| Formula | Space group | Method | Plasma frequency [eV] |
|---|---|---|---|
| Y3Ho2Mg3Ni8O24 | P31m | ML-r²SCAN+U | 1.14 |